However they are worded, all statements below give machine-learned estimates of the named method's results, not calculations or measurements. Some random noise has been added.

ML-r²SCAN | Sn(100) on Al2O3(0001) (corundum type) with a sheet density of 4.3e14 hydrogen atoms per cm² trapped beneath the film (remark: not checked against measurements) | relaxed separation work (lower of the values for leaving the impurity on the film or on the substrate) | about 0.10 J/m²
Next is Sb replacing Si complexed with Zn replacing Ge (SbSi–ZnGe) in zinc-blende Si₀.₅Ge₀.₅ (F4̄3m, ordered alloy), where ML-HSE puts the E_bind (neutral pair from neutral constituents, energy released on pairing) at 2.0 eV.
The entry for a defect pair of a Mo interstitial and a Na interstitial in HfSiO4 (I4_1/amd, tetragonal) records the ML-HSE binding energy (positive means attraction) for neutral pair from neutral constituents as about 0.6 eV.
For a system consisting of the H-vacancy pair (Hᵢ–V_Cd) in zincblende CdTe (F4̄3m, No. 216), the ML-HSE binding energy of the complex (neutral defects, isolated defects minus complex) is 2.1 eV.
The short answer is that the ML-r²SCAN bulk-to-interface transfer energy (dopant energy at the best interface site minus that in the semiconductor) for substitutional antimony on the Si site at the Si(111) face beneath a layer of Ca (remark: an idealized interface) is -0.82 eV.
For the association energy (positive means attraction) for neutral defects for a vacancy of Si next to interstitial W in diamond cubic Si (Fd-3m), the ML-HSE value is 2.7 eV.
[ML-r²SCAN] The work of separation (relaxed separated slabs minus the joined interface, per unit area, with the impurity on its preferred side) for the Nb(110)/orthorhombic perovskite-structured LaScO3(010) interface after the addition of zirconium at a dose of 1.1e15 cm^-2 (remark: not checked against measurements) is 2.0 J/m².
The dopant segregation energy (best interface site relative to the semiconductor interior, negative if the interface is preferred) for vanadium at an interstitial site located at the Si(001)/LaB6 boundary (remark: an idealized interface), according to ML-r²SCAN, is -2.1 eV.
The entry for tungsten at an interstitial site trapped by a single AlV defect in Ge records the ML-HSE interstitial binding energy (relative to the existing neutral cluster and a distant neutral interstitial, positive if bound) as about 2.6 eV.
For Se on O's site next to interstitial Mo in ceria (CeO2) (Fm-3m), ML-HSE gives the association energy (positive = bound) for neutral pair from neutral constituents as -0.40 eV.
Turning to Co on Si's site next to F on Si's site in zinc-blende SiGe (F-43m, an ordered alloy), the ML-HSE binding energy Eb for neutral pair from neutral constituents (positive = bound) amounts to 1.68 eV.
Our ML-r²SCAN estimate of the segregation energy per dopant atom for the CaO/Si(001) interface with a single phosphorus atom replacing Si (remark: an idealized interface; a learned potential made the glass) is about -0.3 eV.
Based on ML-HSE, the complex binding energy (neutral pair from neutral constituents, isolated defects minus complex) for the niobium-platinum pair (Nb<sub>i</sub>–Pt<sub>i</sub>) in alpha-quartz silica (P3<sub>2</sub>21, trigonal) is estimated at about 3.2 eV.
The table lists the ML-r²SCAN interfacial segregation energy (energy at the preferred interface site, taking the semiconductor interior as zero) for the boron-on-Si substitution sitting between the WB2 film and the Si(111) surface (remark: an idealized interface) as about -0.10 eV.
Entry for a single sodium interstitial in the interfacial region of RhSn2/Si(001) (remark: an idealized interface): ML-r²SCAN dopant segregation energy = -1.6 eV.
Density functional theory with ML-r²SCAN+rVV10 puts the work of adhesion (energy per area to part the interface into relaxed surfaces, leaving the impurity where the energy is lower) for the interface between Sb(0001) and TiSi2(111) (C54 type) containing 7.1 silicon atoms per square nanometre (remark: this method has passed no lab check, and failed one on pairs that react) at 0.6 J/m².
As for a defect pair of a tin dopant on a silicon site and a nickel interstitial in 3C-SiC (F-43m, #216), the association energy for neutral pair from neutral constituents (positive if bound) with ML-HSE comes out at 0.33 eV.
